Machine-learning estimates, not calculations

4H-SiC, Sc substituting for Si beside substitutional Cl on the C sublattice / ML-predicted HSE06 / binding energy of the complex formed via Cl_C(+1) + Sc_Si(-1) → Cl_C–Sc_Si(0): 1.4 eV
h-BN (P63/mmc), Ti substituting for B as a nearest neighbour of the In_B substitutional defect / ML-predicted HSE06 / binding energy evaluated at the conduction band's bottom: 0.36 eV
zinc-blende GaP (F-43m), Sc atom occupying a Ga site next to a Zn atom occupying a Ga site / surrogate HSE06 / defect-pair binding energy for Sc_Ga(0) + Zn_Ga(-1) → Sc_Ga–Zn_Ga(-1): 0.02 eV
zinc-blende GaAs, interstitial Pd atoms in charge state +2 / ML-HSE06 / migration barrier: 0.6 eV